Estimates for ideal, clean interfaces

With surrogate r2SCAN+rVV10, we obtain for Pm-3m TbHg(100) on P63/mmc YSF(10-10) (remark: this method failed a lab check: work of separation) an ideal work of separation (W_sep) of 1.43 J m⁻².

Calculations on R-3c Zr3O(0001) on R3m NiS(02-21) with surrogate r2SCAN+rVV10 yield an ideal work of separation (W_sep) of 4.09 J m⁻².

With surrogate r2SCAN+rVV10, we obtain for the P3̄m1 Ag₂F(101̄0)/I4₁/amd NbBO₄(100) interface (remark: this method failed a lab check: work of separation) an ideal work of separation (W_sep) of 1.82 J m⁻².

Calculations on the Fm3̄m Co₂MnSi(110)/P6₃/mmc Zr(0001) interface with surrogate r2SCAN+rVV10 yield an ideal work of separation (W_sep) of 4.26 J m⁻².

With surrogate r2SCAN+rVV10, we obtain for I4/mmm TiAl3(101) on Pm-3m FeNi3(111) an ideal work of separation (W_sep) of 3.86 J m⁻².

With surrogate r2SCAN+rVV10, we obtain for I41/amd HfSiO4(110) on C2/m In2Ge2O7(110) an ideal work of separation (W_sep) of 1.77 J m⁻².

Calculations on the Fm3̄m YB₁₂(111)/Fm3̄m Cu(100) interface with surrogate r2SCAN+rVV10 yield an ideal work of separation (W_sep) of 3.86 J m⁻².

Calculations on I-42d ZnSnP2(101) on R-3m AgScO2(0001) with surrogate r2SCAN+rVV10 yield an ideal work of separation (W_sep) of 1.72 J m⁻².

Calculations on C2/m BiSe2(10-1) on Fd-3m Ge(111) with surrogate r2SCAN+rVV10 yield an ideal work of separation (W_sep) of 1.53 J m⁻².

Calculations on the P6₃/mmc AlTi₄N₃(0001)/Pnnm NiSb₂(110) interface with surrogate r2SCAN+rVV10 yield an ideal work of separation (W_sep) of 3.95 J m⁻².

Calculations on the Pm3̄m YAg(111)/Fm3̄m K₂S(111) interface with surrogate r2SCAN+rVV10 (remark: this method failed a lab check: work of separation) yield an ideal work of separation (W_sep) of 1.03 J m⁻².

Calculations on the Pmmn RuB₂(100)/I4/mmm NbPd₃(101) interface with surrogate r2SCAN+rVV10 yield an ideal work of separation (W_sep) of 4.97 J m⁻².

With surrogate r2SCAN+rVV10, we obtain for the Fm3̄m ScAs(100)/R3̄m SrNiF₆(112̄0) interface (remark: this method failed a lab check: work of separation) an ideal work of separation (W_sep) of 2.61 J m⁻².

With surrogate r2SCAN+rVV10, we obtain for Fm-3m NdTe(100) on Pm-3m BaSnO3(100) (remark: this method failed a lab check: work of separation) an ideal work of separation (W_sep) of 1.98 J m⁻².

With surrogate r2SCAN+rVV10, we obtain for the Pnma BaH₂(001)/I4/mmm Bi₂O₂Se(112) interface an ideal work of separation (W_sep) of 0.92 J m⁻².

With surrogate r2SCAN+rVV10, we obtain for the Pm3̄m HfIr₃(110)/P6/mmm FeSn(202̄1) interface an ideal work of separation (W_sep) of 3.52 J m⁻².

Calculations on the R3̄c TeO₃(0001)/Cmc2₁ Si₂N₂O(010) interface with surrogate r2SCAN+rVV10 yield an ideal work of separation (W_sep) of 3.03 J m⁻².

Calculations on the Pm3̄m NiAl(110)/P3₁21 GeO₂(101̄1) interface with surrogate r2SCAN+rVV10 (remark: this method failed a lab check: work of separation) yield an ideal work of separation (W_sep) of 1.89 J m⁻².

Calculations on Fm-3m Th(100) on Cmcm FeAl6(100) with surrogate r2SCAN+rVV10 yield an ideal work of separation (W_sep) of 2.69 J m⁻².

With surrogate r2SCAN+rVV10, we obtain for Fm-3m LiI(110) on Cmcm CsCuO(100) an ideal work of separation (W_sep) of 0.51 J m⁻².

Calculations on La(001)/LiTaO₃(112̄0) (lithium niobate structure) with surrogate r2SCAN+rVV10 (remark: this method failed a lab check: a work of adhesion's change between two substrates) yield a separation work of 1.72 J m⁻².

With surrogate r2SCAN+rVV10, we obtain for C2 Ni5Ge3(110) on P63mc InN(11-20) (remark: this method failed a lab check: work of separation) an ideal work of separation (W_sep) of 2.42 J m⁻².

With surrogate r2SCAN+rVV10, we obtain for NiAl(110)/B-terminated ScB₂(112̄1) (aluminium diboride structure) (remark: this method has passed no lab check, and failed one on pairs that react) a separation work of 3.52 J m⁻².

Calculations on the P6̄m2 TaN(112̄0)/P2/c ScNbO₄(110) interface with surrogate r2SCAN+rVV10 (remark: this method failed a lab check: work of separation) yield an ideal work of separation (W_sep) of 2.71 J m⁻².